Estimated by a model fitted to DFT

orthorhombic NiSi(111)/tetragonal CsAuCl3(112) stack
functional: ML-r2SCAN+rVV10
remark: this method failed a lab check: work of separation
work of separation: 1.66 J/m²

413 MAX phase AlTi4N3(0001)/orthorhombic PtSi(011) stack
functional: ML-r2SCAN+rVV10
work of separation: 4.09 J/m²

orthorhombic Ta3N5(001)/cubic LaAlO3(110) stack
functional: ML-r2SCAN+rVV10
work of separation: 1.81 J/m²

monoclinic Ni3Sn4(100)/α-MoGe2(001) stack
functional: ML-r2SCAN+rVV10
work of separation: 2.85 J/m²